| compound | space group | method | predicted lowest direct bandgap [eV] |
|---|---|---|---|
| Si5Ge2 | P21/c | ML-r2SCAN | 0.8 |
| Rb$_{2}$MnO$_{6}$H$_{6}$ | #148 | ML-HSE06 | 4.5 |
| Be$_{2}$HgTe$_{3}$ | #9 | ML-HSEsol | 2.3 |
| AlLaBaO$_{4}$ | #107 | ML-HSE06 | 4.5 |